A fitted model's guesses for possibly hypothetical materials:

We ran ML-r2SCAN meta-GGA on a C12H10N2(010) slab [Pc] and found that its ionization potential is 5.16 eV. We ran ML-r2SCAN+U on a Mn2OBr2(001) slab [I4/mmm] and found that its ionization potential is 6.31 eV. We ran ML-r2SCAN+U+rVV10 on the (100) surface of Li2V4O11 [P-1] and found that its ionization potential is 8.11 eV. When the (100) surface of Ba2ZrS4 [P42/ncm] is calculated with ML-r2SCAN+rVV10, the ionization potential is 5.30 eV. When a LiGe3N4(101) slab [Imm2] is calculated with ML-r2SCAN+rVV10, the ionization potential is 5.32 eV. When an Ag4SiS4(10-1) slab [C2] is calculated with ML-r2SCAN meta-GGA, the ionization potential is 5.59 eV. We ran ML-r2SCAN+rVV10 on a PbBi6Te10(0001) slab [R-3m] and found that its ionization potential is 5.54 eV. We ran ML-r2SCAN meta-GGA on a Ca4ScFe3O10(001) slab [P2_1/c] and found that its ionization potential is 4.43 eV.